ML-DFT-r2SCAN predicts that Hf4Si3AsTe4 in Pmm2 has a ρ(300 K) of 18 μΩ-cm.
ML-PBEsol with spin–orbit coupling predicts that NbV3Bi4C12 in R-3m has a ρ(300 K) of 36 μΩ-cm.
ML-DFT-PBEsol predicts that Sc2Ti3Si in P6_3/mmc has a ρ(300 K) of 96 μΩ-cm.
ML-PBEsol with spin–orbit coupling predicts that Ca3Hf21Bi11 in P4_12_12 has a ρ(300 K) of 111 μΩ-cm.
ML-DFT-PBEsol predicts that Sc2SnN in P6_3/mmc has a ρ(300 K) of 16 μΩ-cm.
ML-DFT-r2SCAN predicts that Nb7Fe6Co8Ir6Rh2 in P-4m2 has a ρ(300 K) of 38 μΩ-cm.
ML-DFT-r2SCAN predicts that ScIrC2 in P4/nmm has a ρ(300 K) of 16 μΩ-cm.
ML-DFT-r2SCAN predicts that La2ZnNiS6 in P4/m has a ρ(300 K) of 79 μΩ-cm.
ML-DFT-r2SCAN gives SrNiAl3 in I4mm a ρ(300 K) of 15 μΩ-cm.
ML-DFT-PBEsol predicts that Si16Ag8Ir3 in P4/mnc has a ρ(300 K) of 54 μΩ-cm.
ML-DFT-r2SCAN predicts that Nb2GaSi in Amm2 has a ρ(300 K) of 26 μΩ-cm.
ML-DFT-r2SCAN gives Mg3Zn2In3Ag3Pt in P-6m2 a ρ(300 K) of 11 μΩ-cm.